Task: estimate the ML-r2SCAN with HSE06 band edges result for In incorporated on the O sublattice (InO) in ZnP2O6 [C2/c, #15] (in the growth that favours it most) (remark: further charges may be stable).
Answer: formation energy for E_F in the middle of the band gap 3.73 eV

Task: estimate the ML-r2SCAN meta-GGA result for a neutral Ir vacancy in Ir3Pt [I4/mmm] (Ir-rich).
Answer: formation enthalpy 1.17 eV

Q: What does ML-r2SCAN meta-GGA give for Al5Ag4 [Cm, #8]?
A: The formation energy is 0.00 eV per atom.

Task: estimate the ML-HSE06 hybrid DFT result for Gd8S9Mo3O48 [R3].
Answer: optical permittivity ε_opt 2.63

Task: estimate the ML-r2SCAN meta-GGA result for Ir5CoTi6 [Cmmm, #65].
Answer: unscreened plasma frequency 3.91 eV

Q: What does ML-r2SCAN meta-GGA give for the (111) face of FeBiCl4 [C2/m, #12]?
A: The surface energy σ is 0.04 J m-2.

Task: estimate the ML-HSE06 + spin-orbit coupling result for InAlAs (In fraction 0.5)/InGaSb (In fraction 0.1875), (001) orientation, at the in-plane lattice constant of InAs (remark: this method failed a lab check).
Answer: electron barrier from In0.5Al0.5As into In0.1875Ga0.8125Sb 0.24 eV

Q: What does ML-r2SCAN meta-GGA give for the (01-11) surface of Cu3Pt3S8 [P-3]?
A: The CH3 adsorption energy (r2SCAN) is 0.18 eV.

Task: estimate the ML model of the study of adsorption in HSE06 (starting from r2SCAN's structures) result for the (010) face of C12H11NO7 [P-1, #2].
Answer: energy of adsorption of NH3 from the Heyd–Scuseria–Ernzerhof (HSE06) functional -0.70 eV

Q: What does ML-r2SCAN meta-GGA give for IrHf3C [C2/m, #12]?
A: The room-temperature resistivity is 69 micro-ohm cm.

Q: What does ML-r2SCAN meta-GGA give for the (110) face of CuNi2Ge3 [Cmmm, #65]?
A: The surface energy σ is 1.16 J m-2.

Task: estimate the ML-r2SCAN+rVV10 result for MoO2(010) covered by Na(110) (remark: this method failed a lab check).
Answer: ideal work of separation (W_sep) 1.45 J m-2

Q: What does ML-r2SCAN meta-GGA give for ErAs on an InAlAs2(110) substrate?
A: The interfacial energy γ is 0.73 J m-2.

Task: estimate the ML-r2SCAN+rVV10 with HSE06 band edges result for tetragonal InGaAs2(100) [zincblende (110)] with a cubic RbF(100) overlayer, coincidence cell 4.
Answer: hole barrier from RbF into InGaAs2 -4.23 eV

Q: What does ML-r2SCAN+rVV10 give for monolayer TiS3 on Al(100)?
A: The unrelaxed W_sep is 2.41 J m-2.

Task: estimate the ML-r2SCAN meta-GGA result for Mo3AlN5 [Pmm2, #25].
Answer: formation energy -0.76 eV per atom

Q: What does ML-r2SCAN+rVV10 with HSE06 band edges give for cubic Pt(111) deposited on monoclinic Mg3P2O8(011) (remark: this method failed a lab check)?
A: The Schottky barrier to the conduction band is 3.77 eV.

Q: What does ML-r2SCAN+rVV10 give for Ra16As5P5H2 [I-4, #82]?
A: The effective hole mass is 1.75 m_0.

Task: estimate the ML-HSE06 hybrid DFT result for amorphous Al49Si29Sc14Mo8 oxynitride with 20% N (remark: a learned potential made the glass).
Answer: estimated electronic gap counting tail states 3.91 eV

Task: estimate the ML-r2SCAN meta-GGA result for SrBeH4 [Cmc21].
Answer: directionally averaged lattice thermal conductivity κ_l at room temperature for a monoisotopic composition (Peierls–Boltzmann equation, r2SCAN) 3.4 W/(m K)

Q: What does ML-r2SCAN+rVV10 give for Al-terminated AlB2(10−14) covered by Cd(0001) (remark: this method failed a lab check)?
A: The ideal work of separation (W_sep) is 1.25 J m-2.

Task: estimate the ML-r2SCAN+rVV10 with HSE06 band edges result for trigonal Pr2O3(01-11) with a cubic CeO2(111) overlayer, coincidence cell 2 (remark: 4f levels left out).
Answer: hole barrier from CeO2 into Pr2O3 -0.41 eV

Q: What does ML-r2SCAN+rVV10 give for C14H13IN2O5 [Cc, #9]?
A: The effective hole mass is 9.3 m_0.

Task: estimate the ML-r2SCAN+rVV10 result for PuCs2Br4F2 [I4/mmm, #139].
Answer: electron effective mass m* 25.8 m_0